Tl3Mn2PaTe6 (space group C2/m) by ML-r2SCAN shifted to the HSE06 gap => threshold energy for direct absorption of 10 per micrometer 1.8 eV
YPd2Au3 (space group P6/mmm) by ML-DFT-r2SCAN => root-mean-square Fermi velocity 7.2 ×10⁵ m/s
CsC8Bi3 (space group P21/m) by ML-r2SCAN+rVV10 => total magnetic moment per atom 0.00 Bohr magnetons per atom
Cu3AlAs2 (space group Aem2) by ML-r2SCAN+rVV10 => optical reflectivity R at 633 nm 51 %